Estimated by a model fitted to DFT

P6/mmm YSi2(10-11) on top of R-3m Pt3Te4(0001) | ML-estimated r²SCAN+rVV10 | ideal work of separation: 0.7 J m-2
Pm-3m CoGa(110) on top of Fm-3m Co2MnSi(110) | ML-estimated r²SCAN+rVV10 | ideal work of separation: 4.3 J m-2
P6_3/mmc Re(10-10) on top of R-3m Sr3V2O8(01-12) | ML-estimated r²SCAN+rVV10 (remark: this method failed a lab check: work of separation) | ideal work of separation: 1.05 J m-2
Fm-3m MnO(100) on I4/mmm Pr2O2Te(103) | ML-estimated r²SCAN+rVV10 | ideal work of separation: 0.86 J m-2
Pnma CuSbS2(001) on top of P-3m1 BaMg2Bi2(10-11) | ML-estimated r²SCAN+rVV10 | ideal work of separation: 0.55 J m-2
P6_3/mmc Ti2AlC(0001) on top of Pm-3m VRh3(100) | ML-estimated r²SCAN+rVV10 | ideal work of separation: 5.51 J m-2
P6/mmm CoSn(20-21) on top of Pm-3n V3Sn(100) | ML-estimated r²SCAN+rVV10 | ideal work of separation: 3.19 J m-2
Fm-3m Ag(110) on top of P6/mmm ScB2(11-20) | ML-estimated r²SCAN+rVV10 | ideal work of separation: 2.24 J m-2
R-3m Ba2PCl(0001) on Pnma BaCu2S2(001) | ML-estimated r²SCAN+rVV10 | ideal work of separation: 0.63 J m-2
Pm-3m LuPd(100) on top of Ibam Ti6Ge5(010) | ML-estimated r²SCAN+rVV10 | ideal work of separation: 2.87 J m-2
P6_3/mmc Zr2InN(0001) on top of P4_2/mnm V8N(100) | ML-estimated r²SCAN+rVV10 | ideal work of separation: 4.48 J m-2
P2/c ZnWO4(111) on top of F-43m CdTe(100) | ML-estimated r²SCAN+rVV10 | ideal work of separation: 0.31 J m-2